Estimates, from a fitted model

# ML-estimated Young's modulus [GPa]; ML-estimated Debye temperature [K]; ML-estimated thermal conductivity κ [W/m·K]
TiN0.9312S0.0388, 439 838 39.8
Ba0.42Ni4Sb5.67Sn6.33, 114 271 21.7
Ta0.2Nb0.8C, 482 728 50
Rb0.11K0.89Be2BO3F2, 88 510 3.21
Ag3Pb, 60 164 58
La2PtSb, 73 193 1.42
SiAlTi6Hg4, 153 310 7.9
Cd6SeS5, 48.3 208 5.1
cubic CrGeNb (Im-3m), 240 425 5.4
BaBi2P10, 53 238 1.57
Li2Co(SeO4)2, 73 394 2.30
NaZr2V3O12, 87 417 3.34
Ag0.6Cd0.4, 65 194 121
Sm2BaGa2S7, 71 277 0.86
Eu0.2Ca0.8Ni2As2, 101 279 19.5
cubic HfC0.658Co0.282 (Fm-3m), 277 393 18.0